Surrogate-model predictions

formula; system; functional; remark; distance of the +1/0 level below the conduction band [eV]
zinc-blende SiGe; C_Ge-P_Ge complex, an ordered alloy; ML-predicted HSE06; shallow levels aren't counted; 0.09